## rhombohedral perovskite lanthanum cobaltate, temperature: 300
ML-r2SCAN meta-GGA results
isotopically pure average lattice thermal conductivity at 300 K (r2SCAN, BTE): 4.3 W/m·K

## Pb3TiO5 (P21/m), at 300 K
ML-r2SCAN meta-GGA results
monoisotopic lattice thermal conductivity: 1.43 W/m·K

## ZrTa3O6 (R-3), at 300 K
ML-r2SCAN meta-GGA results
monoisotopic lattice thermal conductivity: 11.9 W/m·K

## RbCuZrSe3 (Cmcm), temperature: 300
ML-r²SCAN+rVV10 results
isotopically pure average lattice thermal conductivity at 300 K (r2SCAN, BTE): 1.87 W/m·K